Machine-learning estimates, not calculations

{"formula": "ZrC(100) on an YZn(100) substrate", "xc": "estimated r2SCAN+rVV10", "work of separation W_sep [J/m2]": 2.27}